ML estimates for real and hypothetical materials (not simulated directly)

ML-DD-RSH-CAM gives Mn on Al's site in Na3Al2As3 [P21/m] (remark: further charges may be stable) an ε(-1/0) − Ev of 0.4 eV.

ML-r²SCAN predicts that rhombohedral Hf4CN [R-3m, #166] has a shear modulus of 67 GPa.

ML-r²SCAN predicts that the tetragonal NbTi4N5 (101) surface [I4/mmm, #139] has a WF of 3.2 eV.

ML-HSE06 predicts that orthorhombic HgBiSe2Br [Pnma, #62] has an electronic part of the relative permittivity (εel) of 9.